Surrogate-model predictions

Fm-3m Pb(110) on P-6m2 TaN(11-20)
functional: surrogate r2SCAN+rVV10
ideal work of separation: 2.08 J/m2

cubic Au(110) grown on hexagonal K3Sb(10-10)
functional: surrogate r2SCAN+rVV10
remark: this method failed a lab check: work of separation
ideal work of separation: 1.26 J/m2

Rh(001) on Cu2O(111) (cuprite structure)
functional: surrogate r2SCAN+rVV10
remark: this method failed a lab check: a work of adhesion's change between two substrates
ideal work of separation: 2.62 J/m2

cubic YbIn(110) grown on monoclinic Nb6C5(11-1)
functional: surrogate r2SCAN+rVV10
ideal work of separation: 2.88 J/m2

La(111) on BaF2(110) (fluorite structure)
functional: surrogate r2SCAN+rVV10
remark: this method failed a lab check: a work of adhesion's change between two substrates
ideal work of separation: 0.75 J/m2

tetragonal VNi3(101) grown on tetragonal Ta2Si(101)
functional: surrogate r2SCAN+rVV10
ideal work of separation: 5.15 J/m2

hexagonal Ti3Se4(10-10) grown on orthorhombic Mo2C(010)
functional: surrogate r2SCAN+rVV10
ideal work of separation: 2.45 J/m2

Fd-3m MgAl2O4(100) on R3m MoS2(0001)
functional: surrogate r2SCAN+rVV10
ideal work of separation: 0.27 J/m2